Q: What does ML-r2SCAN give for AuB4La2Ni3 (P-4m2)?
A: The resistivity–mean free path product (ρλ) is 14.3 ×10⁻¹⁶ Ω m².

Task: estimate the ML-r2SCAN result for B2MgO6Sr2 (P2_1/c).
Answer: universal anisotropy 1.03

Task: estimate the ML-r2SCAN result for N4YZr5 (C2/m).
Answer: best-axis ρλ 14.5 ×10⁻¹⁶ Ω m²

Q: What does ML-r2SCAN give for CCo2HfV (P4/mmm)?
A: The imaginary dielectric function ε2 (interband only) at 0.5 eV is 34.3.

Task: estimate the ML-HSE06 result for B2F2O3Zn (P2_1).
Answer: predicted min. direct gap 7.65 eV

Q: What does ML-r2SCAN give for AsBiCaO6Zn (P2_1/c)?
A: The B is 73 GPa.

Task: estimate the ML-r2SCAN result for Mn3GaCl (Cmcm).
Answer: VLT (10 nm film) 31.1 %

Q: What does ML-r2SCAN+rVV10 give for F7Hf3K3Pr2Te7 (P2_1/m)?
A: The atomisation energy per atom including spin-orbit effects is 4.97 eV per atom.